Estimated by a model fitted to DFT

Formula	Theory	Remark	Work of separation [J/m²]
LaRhO₃ (001) (Pnma) with a BiFeO₃ (11-20) (R3c) overlayer	surrogate r2SCAN+rVV10	-	2.74
TiAl (101) bonded to B-terminated ZrB₂ (0001)	surrogate r2SCAN+rVV10	this method has passed no lab check, and failed one on pairs that react	5.54
B₆O (01-12) (R-3m) with a ZnAs (100) (Pbca) overlayer	surrogate r2SCAN+rVV10	-	2.22
TiGa₃ (112) (I4/mmm) with a Ru (10-10) (P6₃/mmc) overlayer	surrogate r2SCAN+rVV10	-	4.33
Pm-3m TiIr3(111) on Cmce KO(111)	surrogate r2SCAN+rVV10	this method failed a lab check: work of separation	0.65
GdGaO₃ (001) (Pnma) with a NdPt₂ (110) (Fd-3m) overlayer	surrogate r2SCAN+rVV10	this method failed a lab check: work of separation	2.11
YZn (110) (Pm-3m) with a Cu (111) (Fm-3m) overlayer	surrogate r2SCAN+rVV10	-	2.89
LaS (100) (Fm-3m) with an Os (10-10) (P6₃/mmc) overlayer	surrogate r2SCAN+rVV10	-	3.1
Ni₂Ge (100) (Pnma) with a Cu (100) (Fm-3m) overlayer	surrogate r2SCAN+rVV10	-	2.84
InN (0001)A (P6₃mc) with a Nb₃Pt (111) (Pm-3n) overlayer	surrogate r2SCAN+rVV10	this method failed a lab check: work of separation	4.21
Sr (001) bonded to CaZrO₃ (001)	surrogate r2SCAN+rVV10	this method failed a lab check: a work of adhesion's change between two substrates	0.77
Ga₂Se₃ (010) (Cc) with a LuIr₂ (110) (Fd-3m) overlayer	surrogate r2SCAN+rVV10	this method failed a lab check: work of separation	2.26
TiTc (111) (Pm-3m) with a NbP (103) (I4₁md) overlayer	surrogate r2SCAN+rVV10	-	4.05
Bi (01-12) (R-3m) with a MoO₂ (101) (P4₂/mnm) overlayer	surrogate r2SCAN+rVV10	-	0.89
P63/mmc Hf3Al3C5(0001) on R-3m Bi2GeTe4(0001)	surrogate r2SCAN+rVV10	this method failed a lab check: work of separation	1.47
Pm-3n Nb3Au(100) on P4/nmm Ba2OTe(001)	surrogate r2SCAN+rVV10	this method failed a lab check: work of separation	1.36
Bi₁₂SiO₂₀ (100) (I23) with a MoSi₂ (001) (I4/mmm) overlayer	surrogate r2SCAN+rVV10	this method failed a lab check: work of separation	1.69
Ra (110) (Im-3m) with a PdSi (011) (Pnma) overlayer	surrogate r2SCAN+rVV10	-	1.94
PtSb (10-10) (P6₃/mmc) with a CoAl (111) (Pm-3m) overlayer	surrogate r2SCAN+rVV10	-	2.71
NaScO₂ (10-14) (R-3m) with a Nb₃Pt (100) (Pm-3n) overlayer	surrogate r2SCAN+rVV10	this method failed a lab check: work of separation	1.31
AlGaAs₂ (100) (P-4m2) [zincblende (110)] with a Bi (0001) (R-3m) overlayer	surrogate r2SCAN+rVV10	this method failed a lab check: work of separation	0.43
SrMg₂Bi₂ (10-11) (P-3m1) with an InGaO₃ (0001) (P6₃/mmc) overlayer	surrogate r2SCAN+rVV10	-	1.26
TbAs (100) (Fm-3m) with a Sc₅Ge₃ (10-10) (P6₃/mcm) overlayer	surrogate r2SCAN+rVV10	-	1.91
Pd₄Se (100) (P-42₁c) with a B₁₃C₂ (01-12) (R-3m) overlayer	surrogate r2SCAN+rVV10	-	4.44
Rb₂S (111) (Fm-3m) with a Mo (100) (Im-3m) overlayer	surrogate r2SCAN+rVV10	this method failed a lab check: work of separation	0.66
Pbcn Mo2C(010) on P-3m1 CaMg2Sb2(0001)	surrogate r2SCAN+rVV10	this method failed a lab check: work of separation	2.11
TiO₂ (101) (I4₁/amd) with a PaN (100) (Fm-3m) overlayer	surrogate r2SCAN+rVV10	this method failed a lab check: work of separation	2.31
TaO₂ (110) (P4₂/mnm) with a Co₂Si (100) (Pnma) overlayer	surrogate r2SCAN+rVV10	-	2.41
Mo₃Si (110) (Pm-3n) with a TiTe₂ (0001) (P-3m1) overlayer	surrogate r2SCAN+rVV10	-	1.98
Hf₃AlN (010) (Cmcm) with an Ir (100) (Fm-3m) overlayer	surrogate r2SCAN+rVV10	-	6.47
SrMg₂N₂ (0001) (P-3m1) with an InSiTe₃ (0001) (P-31m) overlayer	surrogate r2SCAN+rVV10	-	0.62
I4/mmm WSi2(001) on Ia-3 In2O3(100)	surrogate r2SCAN+rVV10	this method failed a lab check: work of separation	2.04